Approximate values from a learned model for known or invented materials (not simulated directly):

With ML-r2SCAN, we obtain for SrAu7In2Si2 [#12] a plasma energy ħω_p of 4.7 eV.
Calculations on Sc3Al2Te [#12] with ML-r²SCAN+rVV10 yield a plasma energy ħω_p of 2.4 eV.
With ML-r2SCAN, we obtain for Sr2Pt4Si2As [I-4m2] a plasma energy ħω_p of 3.5 eV.
Calculations on RhAgZn6 [#123] with ML-r2SCAN yield a plasma energy ħω_p of 6.8 eV.
With ML-r2SCAN, we obtain for Ba6Y12AlInSi11 [#160] a plasma energy ħω_p of 1.3 eV.
With ML-r2SCAN, we obtain for Sr2ScCo4Sb3 [#115] a plasma energy ħω_p of 1.5 eV.
Calculations on PdCu2Ag [#98] with ML-r2SCAN yield a plasma energy ħω_p of 6.8 eV.
With ML-r²SCAN+rVV10, from the Fermi surface, we obtain for KSeO3 [#221] a ⟨ħω_p⟩ of 4.2 eV.
With ML-r2SCAN, we obtain for BaSr3Al8Ag6Sn2 [Pmmm] a plasma energy ħω_p of 3.9 eV.
With ML-r2SCAN, we obtain for CrNbSe4S [#12] a plasma energy ħω_p of 1.9 eV.
Calculations on NiPt3Ga4 [#146] with ML-r2SCAN yield a plasma energy ħω_p of 3.0 eV.
Calculations on LaMgGe2 [#62] with ML-r2SCAN yield a plasma energy ħω_p of 2.6 eV.
With ML-r2SCAN, we obtain for Ta2MnCo9Tc [#111] a plasma energy ħω_p of 2.9 eV.
With ML-r2SCAN, we obtain for La13Mg4Al2GaSn [Pm] a plasma energy ħω_p of 1.4 eV.
Calculations on Y2ScZnC [P4/mmm] with ML-r2SCAN yield a plasma energy ħω_p of 2.6 eV.
Calculations on La2Ce3Ge4 [#14] with ML-r2SCAN yield a r2SCAN plasma frequency of 1.0 eV.